Formula, Symmetry, Theory, Remark, Highest-frequency Γ mode without LO–TO splitting [cm⁻¹]
Ba2 Cd7 Hg7 Sr1 Te17, #62, ML-r2SCAN meta-GGA, without LO-TO splitting, 186
GdY2AsP2S3O6, R3m, ML-r2SCAN meta-GGA, without LO-TO splitting, 965
SnSiSe2, Pmc21, ML-r2SCAN meta-GGA, without LO-TO splitting, 382
Ga1 K1 Mo2 O8, #164, ML-r2SCAN meta-GGA, without LO-TO splitting, 1008
Na2HfSeS2, C2/m, ML-HSEsol, without LO-TO splitting, 315
K1 Mo2 O5, #62, ML-r2SCAN meta-GGA, without LO-TO splitting, 897
Ag1 Cu1 P1 S4, #82, ML-r2SCAN meta-GGA, without LO-TO splitting, 525
Ba1 Gd2 O5 Zn1, #62, ML-r2SCAN meta-GGA, without LO-TO splitting, 604